Surrogate-model predictions

Calculations on the O monovacancy in the first coordination shell of Nb occupying one Hf site in polar orthorhombic HfO2 with surrogate HSE06 yield a reaction energy gain for Nb_Hf(-1) + v_O(0) → Nb_Hf–v_O(-1) of 0.6 eV.
With estimated HSE06, we obtain for a single N interstitial in the first coordination shell of the La_Ga substitutional defect in wurtzite GaN (P63mc) a binding energy (attraction positive) for La_Ga(0) + N_i(+1) → La_Ga–N_i(+1) of -0.01 eV.
With surrogate HSE06, we obtain for Ti on C's site next to interstitial Ni in C (Fd-3m) a binding energy of the pair in charge state +1 of 0.95 eV.
Calculations on the nearest-neighbour pair of Si occupying one O site and an interstitial O atom in monoclinic ZrO2 with ML-predicted HSE06 yield a binding energy (positive if they attract) (Fermi level at mid-gap) of 4.06 eV.